Machine-learning estimates, not calculations

Within surrogate r2SCAN, interstitial Ti diffusion in InP (space group F-43m) (zinc-blende, charge +1) is found to have a long-range migration barrier of 1.29 eV.
The Cl_Se-Mn_Zn pair in cubic ZnSe was studied in ML-HSE06, where its binding energy (positive if they attract) (Fermi level at the valence band's top) equals -0.03 eV.
Within ML-estimated r2SCAN, interstitial Co diffusion in BN (space group F-43m) (zinc-blende, charge +1) is found to have a hopping barrier for long-range diffusion of 1.33 eV.
Within ML-estimated HSE06, a complex of Mg on the Ga sublattice and the Mo_Ga substitutional defect at nearest-neighbour separation in β-Ga2O3 is found to have a charge-conserving binding energy for Mg_Ga(-1) + Mo_Ga(+1) → Mg_Ga–Mo_Ga(0) of 0.48 eV.
Mobile interstitial Zr, q = +2 in wurtzite ZnO was studied in ML-estimated r2SCAN, where its migration barrier equals 1.15 eV.
A complex of Li at a site normally held by Hf and Te at a site normally held by O at nearest-neighbour separation in monoclinic HfO2 was studied in surrogate HSE06 (remark: shallow levels aren't counted), where its thermodynamic +1/-1 level above the valence band equals 2.51 eV.
The Cr_i defect as a nearest neighbour of Al occupying one Ga site in wurtzite GaN was studied in ML-predicted HSE06, where its binding energy for Al_Ga(0) + Cr_i(+3) → Al_Ga–Cr_i(+3) equals -0.01 eV.
Within estimated r2SCAN, the 0 state of Ag on interstitial sites in MgO (space group Fm-3m) (rock-salt) is found to have a diffusion barrier of 0.32 eV.
Within ML-HSE06, a nearest-neighbor pair of a Ti atom occupying a Zr site and Be substituting for Zr in monoclinic ZrO2 is found to have a fixed-charge binding energy (q = -2) of 0.29 eV.
N on Si's site next to interstitial Fe in silicon was studied in ML-predicted HSE06, where its energy gain upon N_Si(-1) + Fe_i(0) → N_Si–Fe_i(-1) equals 1.14 eV.
Within estimated HSE06, oxygen substituting for carbon paired with a manganese atom at an interstitial site in β-SiC is found to have a binding energy (positive if they attract) (Fermi level at the valence band's top) of -1.97 eV.
Within ML-HSE06, Se on As's site next to a vacancy of As in zinc-blende GaAs (space group F-43m) is found to have a pair binding energy for a Fermi level at the conduction band's bottom of 0.55 eV.